Surrogate-model predictions

compound	theory	remark	work of separation [J/m²]
Pm-3m SrHg(100) on P63/mmc Ru(0001)	surrogate r²SCAN+rVV10	-	2.4
NbIr(110)/Li3N(11-20) interface	surrogate r²SCAN+rVV10	this method failed a lab check: work of separation	3.1
Au(110)/HfB2(10-11) interface	surrogate r²SCAN+rVV10	-	2.9
LaVO4(001)/BaTe(100) interface	surrogate r²SCAN+rVV10	-	0.7